Task: estimate the ML-r2SCAN result for the (110) face of Ge₂O₅S (#114).
Answer: ionization potential (IP) 6.89 eV

Q: What does ML-r2SCAN give for the (100) surface of CrHfTaO6 (P42nm)?
A: The ionization potential (IP) is 6.65 eV.

Q: What does ML-r2SCAN give for the (101̄) face of C₇H₉BO₃ (#14)?
A: The ionization potential (IP) is 5.63 eV.

Task: estimate the ML-r2SCAN+U result for the (21̄1̄3) face of neodymium ferrite (NdFeO₃) (#148) (remark: 4f levels left out).
Answer: ionization potential (IP) 5.28 eV